# Output of a DFT surrogate (not calculations)

* non-crystalline Si0.75Sr0.22Mg0.03O1.75: ML-r2SCAN (remark: a learned potential made the glass) predicted band gap including tail states 4.35 eV
* non-crystalline Si0.79Al0.15Y0.06O1.9: ML-r2SCAN (remark: a learned potential made the glass) predicted band gap including tail states 4.89 eV
* amorphous As77Mg23 oxynitride with 9% N: ML-HSE06 (remark: a learned potential made the glass) predicted band gap including tail states 3.93 eV
* amorphous Y41Al40Ta19 oxide: ML-HSE06 (remark: a learned potential made the glass) predicted band gap including tail states 5.16 eV
* non-crystalline Si0.2Se0.72S0.08: ML-HSE06 (remark: a learned potential made the glass) predicted bandgap energy with band tails omitted 2.60 eV
* non-crystalline Ga0.17Ge0.06Se0.77: ML-r2SCAN+D3 (remark: a learned potential made the glass) predicted bandgap energy with band tails omitted 1.39 eV
* non-crystalline Si–Se (30 at.% Si and 70 at.% Se): ML-r2SCAN+D3 (remark: a learned potential made the glass) predicted bandgap energy with band tails omitted 2.34 eV
* non-crystalline Mg0.63Al0.31La0.06O1.185: ML-r2SCAN (remark: a learned potential made the glass) predicted band gap including tail states 3.61 eV
* non-crystalline Si0.44La0.38Al0.18O1.72: ML-r2SCAN (remark: a learned potential made the glass) predicted band gap including tail states 4.49 eV
* non-crystalline Ge0.15As0.1Se0.75: ML-r2SCAN+D3 (remark: a learned potential made the glass) predicted bandgap energy with band tails omitted 1.75 eV
* non-crystalline As–Te (60 at.% As and 40 at.% Te): ML-HSE06 (remark: a learned potential made the glass) predicted bandgap energy with band tails omitted 1.38 eV
* non-crystalline silicon magnesium oxynitride (Mg/(Si+Mg) = 0.22, N/(N+O) = 0.34): ML-HSE06 (remark: a learned potential made the glass) predicted band gap including tail states 4.43 eV
* non-crystalline Ga0.12Ge0.26Te0.62: ML-r2SCAN+D3 (remark: a learned potential made the glass) predicted bandgap energy with band tails omitted 0.97 eV
* amorphous La53Si29Al18 oxide: ML-HSE06 (remark: a learned potential made the glass) predicted band gap including tail states 5.50 eV
* non-crystalline silicon aluminum oxynitride (Al/(Si+Al) = 0.19, N/(N+O) = 0.07): ML-r2SCAN (remark: a learned potential made the glass) predicted band gap including tail states 4.41 eV
* non-crystalline Si0.62Al0.31La0.07O1.81: ML-r2SCAN (remark: a learned potential made the glass) predicted band gap including tail states 4.36 eV